Surrogate-model predictions

[ML-estimated HSE06] 3C-SiC, Co_C + V_C complex, q = 0: migration barrier = 4.91 eV